# Predictions of a model fitted to DFT (not first-principles results)

We ran ML-r2SCAN with hybrid band edges on amorphous Ta1O2.14P0.24 on GaN (remark: a learned potential made the glass; this method failed a lab check) and found that its CBO (Ta1O2.14P0.24 relative to GaN) is 1.34 eV.